Estimated by a model fitted to DFT

## film of cubic TaC(100) on tetragonal Nb$_5$Si$_3$(100)
ML-estimated r2SCAN+rVV10 results
work of separation (WoS): 3.04 J/m2